Estimated by a model fitted to DFT

[ML-estimated r2SCAN+rVV10] Ta3B2(100) (P4/mbm) grown on AgScO2(11-20) (R-3m) (remark: this method failed a lab check: work of separation): work of separation = 2.6 J/m²
[ML-estimated r2SCAN+rVV10] Ta(110) (Im-3m) grown on CaTiSiO5(100) (P2_1/c) (remark: this method failed a lab check: work of separation): work of separation = 2.2 J/m²
[ML-estimated r2SCAN+rVV10] I4/mcm TiSb2(110) on Pm-3m CuAu3(111): work of separation = 2.2 J/m²
[ML-estimated r2SCAN+rVV10] P42/mnm IrO2(100) on Cc Cu2SnS3(010) (remark: this method failed a lab check: work of separation): work of separation = 1.5 J/m²